Machine-learning estimates, not calculations

ML-HSE predicts that a defect pair of a beryllium substitutional on hafnium and a titanium substitutional on hafnium in o-HfO2 (Pca21) (remark: shallow levels aren't counted) has a (0/2-) level relative to the valence band maximum of 1.46 eV. surrogate HSE gives a defect pair of a fluorine substitutional on sulfur and a niobium substitutional on molybdenum in 2H-MoS2 (remark: shallow levels aren't counted) an acceptor ionization energy (0/-) of 1.08 eV. ML-HSE predicts that a defect pair of a cobalt substitutional on carbon and an oxygen substitutional on carbon in zinc blende SiC (remark: shallow levels aren't counted) has a (+/0) level relative to the valence band maximum of 2.01 eV. ML-HSE gives Hf on Al's site next to interstitial Li in θ-Al2O3 (C2/m) (remark: shallow levels aren't counted) a (2+/0) level relative to the valence band maximum of 4.92 eV. ML-estimated HSE predicts that As on Si's site next to interstitial Cr in α-quartz SiO2 (P3221) (remark: shallow levels aren't counted) has a (2+/+) level relative to the valence band maximum of 1.38 eV. estimated HSE predicts that a defect pair of a rhenium substitutional on magnesium and an antimony substitutional on magnesium in MgO (remark: shallow levels aren't counted) has a (3+/2+) level relative to the valence band maximum of 2.96 eV. ML-predicted HSE predicts that a defect pair of a manganese substitutional on gallium and a manganese substitutional on gallium in GaN (remark: shallow levels aren't counted) has an acceptor ionization energy (0/-) of 1.69 eV. ML-estimated HSE predicts that a defect pair of an arsenic substitutional on titanium and an yttrium substitutional on titanium in anatase (TiO2) (remark: shallow levels aren't counted) has a (+/0) level relative to the valence band maximum of 0.94 eV. ML-estimated HSE predicts that a defect pair of an interstitial copper atom and an interstitial nickel atom in hexagonal BN (remark: shallow levels aren't counted) has a (+/0) level relative to the valence band maximum of 3.41 eV. ML-HSE predicts that a defect pair of an iron substitutional on aluminum and an iron substitutional on aluminum in AlN (remark: shallow levels aren't counted) has a (+/0) level relative to the valence band maximum of 0.33 eV. estimated HSE gives a defect pair of a molybdenum substitutional on yttrium and a phosphorus substitutional on yttrium in cubic Y2O3 (Ia-3) (remark: shallow levels aren't counted) a (2-/3-) level relative to the valence band maximum of 5.14 eV. ML-predicted HSE predicts that Al on In's site next to interstitial Ga in CuAu-I ordered InGaAs2 (P-4m2) (an ordered alloy) (remark: shallow levels aren't counted) has a (3+/+) level relative to the valence band maximum of 0.18 eV. estimated HSE predicts that a defect pair of fluorine on a lattice site and tungsten on a lattice site in Ge (remark: shallow levels aren't counted) has an acceptor ionization energy (0/-) of 0.65 eV. surrogate HSE gives a defect pair of an aluminum substitutional on zinc and an interstitial manganese atom in InGaZnO4 (P2/m) (ordered alloy) (remark: shallow levels aren't counted) a (5+/4+) level relative to the valence band maximum of 0.17 eV. ML-HSE gives a defect pair of a hafnium substitutional on silicon and a lithium substitutional on silicon in zircon-type ZrSiO4 (remark: shallow levels aren't counted) a (+/0) level relative to the valence band maximum of 1.09 eV. ML-predicted HSE gives a defect pair of a strontium substitutional on zirconium and a tantalum substitutional on zirconium in baddeleyite (ZrO2) (remark: shallow levels aren't counted) a (2+/+) level relative to the valence band maximum of 0.43 eV. ML-HSE predicts that a defect pair of aluminum on a lattice site and an interstitial oxygen atom in diamond (C) (remark: shallow levels aren't counted) has a (-/3-) level relative to the valence band maximum of 4.68 eV. ML-estimated HSE gives C on O's site next to a vacancy of Ge in α-quartz GeO2 (P3121) (remark: shallow levels aren't counted) a (3+/2+) level relative to the valence band maximum of 1.87 eV. estimated HSE gives a defect pair of an aluminum substitutional on silicon and a hafnium-on-oxygen antisite defect in zircon-type HfSiO4 (remark: shallow levels aren't counted) an acceptor ionization energy (0/-) of 4.77 eV. surrogate HSE gives Ge on Zr's site next to In on Hf's site in HfZrO4 (Pc) (an ordered alloy) (remark: shallow levels aren't counted) an acceptor ionization energy (0/-) of 0.87 eV. estimated HSE gives a defect pair of a titanium substitutional on gallium and an interstitial sodium atom in beta-Ga2O3 (remark: shallow levels aren't counted) a (2+/+) level relative to the valence band maximum of 3.13 eV. surrogate HSE gives Ga on La's site next to interstitial La in hexagonal La2O3 (P-3m1) (remark: shallow levels aren't counted) a (3+/+) level relative to the valence band maximum of 3.8 eV. surrogate HSE gives a defect pair of a strontium substitutional on lanthanum and a titanium substitutional on aluminum in rhombohedral LaAlO3 (remark: shallow levels aren't counted) an acceptor ionization energy (0/-) of 4.19 eV. ML-estimated HSE predicts that Ag on Si's site next to interstitial C in diamond cubic Si (Fd-3m) (remark: shallow levels aren't counted) has a (-/2-) level relative to the valence band maximum of 1.14 eV. ML-HSE gives a defect pair of a sulfur substitutional on phosphorus and a tin substitutional on gallium in GaP (remark: shallow levels aren't counted) a (2+/0) level relative to the valence band maximum of 1.79 eV. ML-HSE predicts that Ga on N's site next to O on N's site in beta-Si3N4 (P63/m) (remark: shallow levels aren't counted) has a (2-/3-) level relative to the valence band maximum of 5.14 eV.